{"formula": "Ga1 O4 Tl1 Zn1", "sg": "R3m", "case": "one gallium and one zinc atom with their lattice sites swapped, charge: 0", "xc": "ML-r2SCAN", "energy required to interchange two atoms on nearby lattice sites [eV]": -0.1}
{"formula": "chromium gallium carbide", "sg": "P63/mmc", "case": "one chromium and one gallium atom with their lattice sites swapped, charge: 0", "xc": "ML-r2SCAN", "energy required to interchange two atoms on nearby lattice sites [eV]": 2.4}
{"formula": "Nb5 O16 Ru3", "sg": "P-421m", "case": "one ruthenium and one niobium atom with their lattice sites swapped, charge: 0", "xc": "ML-r2SCAN", "energy required to interchange two atoms on nearby lattice sites [eV]": -0.1}
{"formula": "Hf2VGe", "sg": "I4/mcm", "case": "Ge and Hf on each other's sites, charge: 0", "xc": "ML-r2SCAN", "energy required to interchange two atoms on nearby lattice sites [eV]": 2.9}